Compound; Symmetry; Case; Theory; Remark; Result
TiRh2Si2; I4/mmm; (116) surface; ML-r2SCAN; -; work function φ 4.5 eV
LaAgP4O12; P21/c; -; ML-r2SCAN; -; bulk elastic modulus 53 GPa
ZrRu contact to Si(100); -; -; ML-r2SCAN; -; specific interfacial energy 0.6 J/m²
Mg3CdAl8O16(103) slab; P-4m2; -; ML-r2SCAN; -; surface energy γ 1.8 J/m²
β-(Al0.125Ga0.875)2O3–β-Al0.75In0.5Ga0.75O3 heterointerface, strained to β-Al0.25Ga1.75O3 (−201); -; -; an ML model of a dielectric-dependent hybrid+SOC; this method failed a lab check; conduction band step from β-Al0.25Ga1.75O3 to β-Al0.75In0.5Ga0.75O3 0.0 eV
In2W3O12; P213; W-site Pb; an ML model of the study of a defect (r2SCAN, against HSE06's band edges, with one trapped carrier's self-interaction removed); further charges may be stable; ΔH_f of the defect at E_F = E_VBM + E_g/2 in its most favorable growth limit 4.3 eV
CsRb(IO3)2; Pm; -; ML-r2SCAN; -; static ε_r 7
Ac2S3; Pnma; -; ML-r2SCAN; without LO-TO splitting; highest phonon wavenumber at q = 0 (without LO–TO splitting) 297 1/cm
La3Al4Si4; Immm; -; ML-r2SCAN; -; Drude plasma energy ħΩ_p 3.8 eV
monolayer MoSSe (Se side down)/HfTe2 interface; -; -; ML-r2SCAN+rVV10 with HSE06 band edges; this method failed a lab check; electron Schottky barrier 1.2 eV
LaIrAl11; C2/m; -; ML-r2SCAN; -; Drude plasma energy ħΩ_p 5.4 eV
a-SiBON (23.9 at.% Si, 16.6 at.% B, 33.3 at.% O and 26.2 at.% N); -; -; ML-r2SCAN+rVV10; a learned potential made the glass; elastic modulus 106 GPa
Ag3AlS4; I-42m; -; ML-HSE06; -; estimated bandgap 0.0 eV
Li3Sc2TiS6; P-1; -; ML-r2SCAN; -; static ε_r 23
Al17O21N3; P1; S on N's site; ML-r2SCAN with HSE06 band edges; further charges may be stable; (1+/0) CTL above the VBM 4.9 eV
Ba2Ca4Np2Ti2O15; P21; -; ML-r2SCAN; without LO-TO splitting; highest phonon wavenumber at q = 0 (without LO–TO splitting) 769 1/cm
Ir(111)/β-silicon nitride-type Si3N4(10−10); -; -; ML-r2SCAN+rVV10 with HSE06 band edges; -; electron Schottky barrier 4.0 eV
Rb2O(111) covered by ScPt(110); -; -; ML-r2SCAN+rVV10; this method failed a lab check; interface separation energy 0.5 J/m²
Rh3GeB; P4/mbm; -; ML-r2SCAN; -; Drude plasma energy ħΩ_p 2.2 eV
monolayer PtS2 on Al(110); -; -; ML-r2SCAN+rVV10; -; unrelaxed W_sep 1.0 J/m²
W2MoSe3O3; Cmc21; -; ML-HSE06; -; estimated bandgap 1.3 eV
V2TaW; Fm-3m; -; ML-r2SCAN; -; bulk elastic modulus 217 GPa
Ca2ZnMoN4; Pmn21; -; ML-r2SCAN; -; estimated bandgap 2.5 eV
BaSr3O4; Cmmm; Sr-site Sm; ML-HSE06; "further charges may be stable; 4f levels left out"; (1+/0) CTL above the VBM 4.2 eV